Estimates for ideal, clean interfaces

We ran surrogate r2SCAN+rVV10 on Pm-3m NiAl(110) on I4/mmm ZrH2(101) and found that its work of separation is 2.4 J/m².

We ran surrogate r2SCAN+rVV10 on Cr$_5$B$_3$(112) [I4/mcm] deposited on RuB$_2$(001) [Pmmn] and found that its work of separation is 4.7 J/m².